However they are worded, all statements below give machine-learned estimates of the named method's results, not calculations or measurements. Some random noise has been added.

ML-estimated hybrid DFT (HSE06) predicts the binding energy of the complex for neutral defects (> 0 is attractive) for a pair made of substitutional hydrogen and substitutional cobalt in α-germanium to be 1.1 eV.
The ML-estimated hybrid DFT (HSE06) number for the interstitial detachment energy (cost of moving the added interstitial far from the cluster, all species neutral) of a single TeV defect in diamond cubic Si (Fd-3m) after capturing the O_i defect is about 2.46 eV.
Within the ML-estimated hybrid DFT (HSE06) approximation, the binding energy for neutral defects (energy released on pairing) for vanadium on Si's site next to interstitial N in diamond cubic Si (Fd-3m) takes the value about 2.8 eV.
Modelling the sodium-iron pair (Na_Ge–Feᵢ) in diamond-cubic germanium with ML-estimated hybrid DFT (HSE06), one finds that the pair binding energy (neutral pair from neutral constituents, > 0 is attractive) is 1.91 eV.
System: a nearest-neighbor Bi_Si–Ca_Si pair in zinc-blende Si0.5Ge0.5 (ordered alloy structure); functional: ML-estimated hybrid DFT (HSE06); pair binding energy (positive means attraction) for neutral defects: about 1.28 eV.
With ML-estimated hybrid DFT (HSE06), the association energy (neutral pair from neutral constituents, energy released on pairing) for the Au_Si–La_Si pair in zinc-blende Si₀.₅Ge₀.₅ (ordered alloy structure) is 0.8 eV.
Estimated binding energy (positive if they attract) (between neutral defects) for a lanthanum–lanthanum defect pair (La_{Si}–La_{Si}) in Si-I (ML-estimated hybrid DFT (HSE06)): about 1.6 eV.
With ML-estimated hybrid DFT (HSE06), the binding energy (positive if they attract) (between neutral defects) for a nearest-neighbor Cd_Ge–In_Ge pair in diamond-cubic germanium is 0.21 eV.
Turning to C on Ge's site next to Li on Ge's site in diamond-cubic Ge (Fd-3m), the ML-estimated hybrid DFT (HSE06) binding energy (positive if they attract) (between neutral defects) amounts to 0.9 eV.
Evaluating the interstitial-to-cluster binding energy for a single boron interstitial bound to a cluster of one Zn substituted next to a vacancy in Ge (remark: all defects neutral) with ML-estimated hybrid DFT (HSE06) gives 5.0 eV.
For the association energy (neutral defects, positive = bound) for F substituting for Si paired with Ru at an interstitial site (F_Si–Ru_i) in zincblende Si0.5Ge0.5 (chemically ordered alloy), the ML-estimated hybrid DFT (HSE06) value is about 2.6 eV.
This section concerns the Ru–Ni complex (Ru_i–Ni_Ge) in α-germanium, whose binding energy of the complex for neutral pair from neutral constituents (energy released on pairing) in ML-estimated hybrid DFT (HSE06) is about 1.93 eV.
If ML-estimated hybrid DFT (HSE06) is used for the vanadium interstitial bound to a vacancy with two C on neighbouring lattice sites in diamond-cubic germanium, the resulting interstitial detachment energy (cost of moving the added interstitial far from the cluster, all species neutral) is 4.97 eV.
Entry for Se on Si's site next to interstitial Pt in zinc-blende SiGe (F-43m, an ordered alloy): ML-estimated hybrid DFT (HSE06) association energy (neutral pair from neutral constituents, > 0 is attractive) = about 0.7 eV.
When interstitial platinum attached to the Sn2V complex in elemental silicon (Si) is treated with ML-estimated hybrid DFT (HSE06), the incremental binding energy (separate cluster and interstitial minus the combined complex, all neutral) is 3.4 eV.
The predicted binding energy of the complex for neutral defects (energy cost of separating the pair) for the complex formed by Mn in an interstitial position and Pt in an interstitial position (Mn<sub>i</sub>–Pt<sub>i</sub>) in Ge, using ML-estimated hybrid DFT (HSE06), is 1.5 eV.
